These calculated values have been blurred a little, so none is exact

approximate HSE06 predicts that Mg hopping between interstitial positions in indium(III) oxide [No. 206] (bixbyite, 2+ charge state) has a migration barrier for 3D diffusion of 1.42 eV.
approximate HSE06 predicts that an In dopant on a Ga site adjacent to a vacancy on the N sublattice in gallium(III) nitride has an E_b ((In_Ga-V_N) (q = +1) formed from In_Ga (q = 0) + V_N (q = +1), energy released on pairing) of 0.58 eV.